Estimated by a model fitted to DFT

ML-estimated r2SCAN+rVV10 run on Pm-3m Ba3SnO(111) on P-6m2 ZrTe(10-10) finished: separation work = 1.16 J m-2
ML-estimated r2SCAN+rVV10 run on P6/mmm TaB2(10-11) on Pm-3m YAg(110) finished: separation work = 2.74 J m-2